Estimates for ideal, clean interfaces

formula & theory & remark & work of separation [J/m²] \\
\hline
HfTe5(010)/SmSI(0001) & ML-r²SCAN+rVV10 & this method failed a lab check: work of separation & 0.2 \\
Ta(110)/Nd2O2Se(0001) & ML-r²SCAN+rVV10 & this method failed a lab check: work of separation & 2 \\
Fd-3m YRh2(110) on P2/c InNbO4(110) & ML-r²SCAN+rVV10 & this method failed a lab check: work of separation & 3 \\
Cr2AlC(10-10)/KZnF3(110) & ML-r²SCAN+rVV10 & this method failed a lab check: work of separation & 0.5 \\
NbAu2(11-20)/NiGe(101) & ML-r²SCAN+rVV10 & - & 3.3 \\
Hf2Ge(211)/Ni(110) & ML-r²SCAN+rVV10 & - & 3.8 \\
Bi2In4S9(001)/BiAlO3(11-20) & ML-r²SCAN+rVV10 & - & 1 \\
Be(0001)/TaN-terminated TaN(0001) (ε-TaN type) & ML-r²SCAN+rVV10 & this method has passed no lab check, and failed one on pairs that react & 1.9 \\
P4/nmm TmOI(001) on Pnma LaGaO3(100) & ML-r²SCAN+rVV10 & - & 0.3 \\
Ag3Sn(100)/Nb6C5(11-1) & ML-r²SCAN+rVV10 & - & 2.7 \\
P4/mmm CoPt(101) on Pnma YFeO3(110) & ML-r²SCAN+rVV10 & this method failed a lab check: work of separation & 1.3 \\
Cu(110)/LiBr(100) & ML-r²SCAN+rVV10 & this method failed a lab check: work of separation & 0.5 \\